Approximate values: calculated results with some random noise added.

Approximate HSE06 predicts the binding energy (Fermi energy at the valence band edge, positive means attraction) for a C–Si defect pair (C$_{i}$–Si$_{C}$) in C (#227) to be about 1.1 eV.
[approximate HSE06] The binding energy (Fermi energy at mid-gap, positive means attraction) for a vacancy–Sb defect pair (v$_{O}$–Sb$_{Ge}$) in tetragonal GeO$_{2}$ is -0.35 eV.
According to approximate HSE06, the binding energy (Fermi energy at mid-gap, positive means attraction) for a vacancy–O defect pair (v$_{Ga}$–O$_{P}$) in GaP (remark: v_Ga can rearrange into a lower defect) equals about 2.41 eV.
Going by approximate HSE06, the binding energy (Fermi energy at the conduction band edge, positive means attraction) for P on Ge's site next to interstitial O in diamond-cubic Ge (Fd-3m) should be 0.74 eV.
Going by approximate PBE0, the binding energy (F$_{O}$[1+] + v$_{O}$[2+] -> (F$_{O}$–v$_{O}$)[3+], positive means attraction) for a vacancy–F defect pair (v$_{O}$–F$_{O}$) in α-quartz GeO$_{2}$ (#152) (remark: F_O–v_O(+3) may not be converged) should be about -0.52 eV.
The approximate HSE06 number for the binding energy (La$_{Zr}$[1−] + Mg$_{Hf}$[0] -> (La$_{Zr}$–Mg$_{Hf}$)[1−], positive means attraction) of a Mg–La defect pair (Mg$_{Hf}$–La$_{Zr}$) in HfZrO$_{4}$ (#7, ordered arrangement of the alloy atoms) (remark: the host may rearrange around La_Zr–Mg_Hf(-1); the host may rearrange around Mg_Hf(0)) is 1.07 eV.
In approximate HSE06, the binding energy (Fermi energy at mid-gap, positive means attraction) associated with N on O's site next to S on O's site in β-Ga2O3 (C2/m) is about 1.25 eV.
What does approximate HSE06 give for the binding energy (Fermi level at the host's own trapped hole's level, positive means attraction) of an O–Zr defect pair (O$_{i}$–Zr$_{Hf}$) in HfO$_{2}$ (#29) (remark: the host may rearrange around Zr_Hf–O_i(+2); the host may rearrange around O_i(+2))? -0.50 eV.
Here the binding energy (Sc$_{Hf}$[1−] + Si$_{Hf}$[1+] -> (Sc$_{Hf}$–Si$_{Hf}$)[0], positive means attraction) for Sc on Hf's site next to Si on Hf's site in HfZrO4 (Pc, an ordered alloy) is given by approximate r2SCAN as 0.07 eV.
Question: For a Ti–N defect pair (Ti$_{Hf}$–N$_{O}$) in monoclinic HfO$_{2}$ (#14), what is the binding energy (N$_{O}$[2+] + Ti$_{Hf}$[0] -> (N$_{O}$–Ti$_{Hf}$)[2+], positive means attraction) in approximate HSE06? Answer: 0.7 eV.
For reference, the approximate HSE06 binding energy (N$_{O}$[0] + H$_{i}$[1+] -> (N$_{O}$–H$_{i}$)[1+], positive means attraction) for N on O's site next to interstitial H in α-quartz SiO2 (P3221) is about 0.76 eV.
[approximate HSE06] The binding energy (Al$_{Ga}$[0] + Si$_{Ga}$[1+] -> (Al$_{Ga}$–Si$_{Ga}$)[1+], positive means attraction) for a Si–Al defect pair (Si$_{Ga}$–Al$_{Ga}$) in InGaZnO$_{4}$ (#10, ordered arrangement of the alloy atoms) is about -0.19 eV.
The approximate HSE06 functional places the binding energy (Fermi energy at the conduction band edge, positive means attraction) for a vacancy–S defect pair (v$_{N}$–S$_{N}$) in GaN at about 1.3 eV.
With exchange and correlation described by approximate r2SCAN, the binding energy (C$_{O}$[1−] + Ti$_{Al}$[0] -> (C$_{O}$–Ti$_{Al}$)[1−], positive means attraction) for a Ti–C defect pair (Ti$_{Al}$–C$_{O}$) in α-Al$_{2}$O$_{3}$ (#167) is about 1.95 eV.
Based on approximate HSE06, the binding energy (Fermi energy at mid-gap, positive means attraction) for a N–Mg defect pair (N$_{O}$–Mg$_{Sc}$) in bixbyite Sc$_{2}$O$_{3}$ is estimated at about -0.80 eV.
